Machine-learning estimates, not calculations

With ML-HSE, we obtain for the Mo_B–Vac_B complex in hexagonal BN an E_bind (Mo_B^{•} + Vac_B′ ⇌ (Mo_B-Vac_B)^{×}, > 0 is attractive) of 3.54 eV.
With estimated r²SCAN, we obtain for Ta diffusing interstitially in hexagonal La2O3 (q=+5) a migration barrier of 1.83 eV.
Calculations on As migration by the vacancy mechanism in SnO2 (P42/mnm) (rutile, on O's site, paired with a vacancy of O, charge +1) with ML-estimated HSE yield a migration barrier of 2.62 eV.
Calculations on Vac_Si-mediated H_Si diffusion in fluorite-type NiSi2 with ML-estimated r²SCAN yield a migration barrier of 1.33 eV.
Calculations on the As_C–Ni_i complex in diamond (C) with surrogate HSE yield an E_bind (As_C^{×} + Ni_i′ ⇌ (As_C-Ni_i)′, > 0 is attractive) of 2.64 eV.
With ML-predicted HSE, we obtain for the Ge_Zn–Cu_i complex in wurtzite ZnO (P63mc) an E_bind (neutral pair from neutral constituents, > 0 is attractive) of 0.33 eV.
Calculations on the Ag_Mg–Vac_Mg complex in rock-salt MgO with ML-predicted HSE yield an E_bind (EF at the CBM, > 0 is attractive) of -0.72 eV.
With estimated HSE, we obtain for Si on Zr's site next to interstitial C in monoclinic ZrO2 (P21/c) (remark: shallow levels aren't counted) an E(4+/2+) - E_VBM of 2.57 eV.
With ML-HSE, we obtain for Fe on Be's site next to La on Be's site in wurtzite BeO (P63mc) an E_bind (Fe_Be′′ + La_Be′ ⇌ (Fe_Be-La_Be)′′′, > 0 is attractive) of 0.5 eV.
With estimated HSE, we obtain for the S_O–Sb_Cu complex in cuprite Cu2O (remark: shallow levels aren't counted) an E(2+/1+) - E_VBM of 0.97 eV.
With ML-predicted HSE, we obtain for Sc on Ga's site next to a vacancy of Ga in β-Ga2O3 (C2/m) an E_bind (EF at midgap, > 0 is attractive) of 0.13 eV.
Calculations on Ge replacing In neighboring interstitial vanadium in bixbyite In2O3 with ML-HSE yield an E_bind (Ge_In^{•} + vanadium_i^{•••} ⇌ (Ge_In-vanadium_i)^{••••}, > 0 is attractive) of -0.59 eV.
Calculations on the H_i–K_i complex in quartz (SiO2) (P3221) with ML-predicted HSE yield an E_bind (EF at the CBM, > 0 is attractive) of -0.38 eV.
Calculations on the Ge_In–S_P complex in ZB InP with ML-HSE yield an E_bind (Ge_In^{•} + S_P^{•} ⇌ (Ge_In-S_P)^{••}, > 0 is attractive) of -0.57 eV.
With ML-HSE, we obtain for Fe on Cd's site next to a vacancy of Cd in zinc-blende CdTe (F-43m) (remark: shallow levels aren't counted) an E(1-/2-) - E_VBM of 0.67 eV.
Calculations on the Be_Al–Ta_Al complex in θ-Al2O3 with ML-predicted HSE yield an E_bind (EF at the VBM, > 0 is attractive) of -0.19 eV.